# Machine-learning estimates for materials that may not exist (not simulated directly)

Task: estimate the ML-r2SCAN meta-GGA result for orthorhombic Zn₈Au₂Rh₃ (space group Cmmm).
Answer: 633 nm reflectance 62 %

Q: What does ML-r2SCAN meta-GGA give for tetragonal RuAl₄Zr₅ (space group P4/mmm)?
A: The 633 nm reflectance is 56 %.

Task: estimate the ML-r²SCAN+rVV10 result for La4Pd (space group Cmmm).
Answer: 633 nm reflectance 67 %

Task: estimate the ML-r2SCAN meta-GGA result for monoclinic NbHfSe₄ (space group C2/m).
Answer: 633 nm reflectance 40 %